Machine-learning estimates, not calculations

HfSe2(0001) (P-3m1) deposited on K2Te(111) (Fm-3m) was studied in surrogate r²SCAN+rVV10, where its work of separation W_sep equals 0.24 J/m2.
Within surrogate r²SCAN+rVV10, HfO2(100) (Pca2_1) deposited on Sr3GeO(010) (Pnma) is found to have a work of separation W_sep of 1.76 J/m2.
Within surrogate r²SCAN+rVV10, W(111) (Im-3m) deposited on Er2O2Se(0001) (P-3m1) (remark: this method failed a lab check: work of separation) is found to have a work of separation W_sep of 2.14 J/m2.
Within surrogate r²SCAN+rVV10, GaSb(100) (F-43m) deposited on ZnFe2O4(100) (Fd-3m) is found to have a work of separation W_sep of 1.82 J/m2.
MoB(001) (I4_1/amd) deposited on BaS(100) (Fm-3m) was studied in surrogate r²SCAN+rVV10 (remark: this method failed a lab check: work of separation), where its work of separation W_sep equals 1.11 J/m2.
FeAl3Si2(001) (Pbcn) deposited on KCl(100) (Fm-3m) was studied in surrogate r²SCAN+rVV10 (remark: this method failed a lab check: work of separation), where its work of separation W_sep equals 0.52 J/m2.
Ag(110) (Fm-3m) deposited on TaRu(110) (P4/mmm) was studied in surrogate r²SCAN+rVV10, where its work of separation W_sep equals 2.81 J/m2.
Within surrogate r²SCAN+rVV10, MoSi2(101) (I4/mmm) deposited on HfGe2(010) (Cmcm) is found to have a work of separation W_sep of 2.81 J/m2.
Within surrogate r²SCAN+rVV10, HfC(100) (Fm-3m) deposited on PtSb(10-10) (P6_3/mmc) is found to have a work of separation W_sep of 1.04 J/m2.
Cu2CdGeTe4(001) (I-42m) deposited on Ba2In2O5(100) (Ima2) was studied in surrogate r²SCAN+rVV10, where its work of separation W_sep equals 2.01 J/m2.
Within surrogate r²SCAN+rVV10, MgO2H2(0001) (P-3m1) deposited on RbYS2(11-20) (R-3m) is found to have a work of separation W_sep of 0.5 J/m2.
I41/amd Mo2N(101) on P6/mmm YSi2(10-11) was studied in surrogate r²SCAN+rVV10, where its work of separation W_sep equals 3.89 J/m2.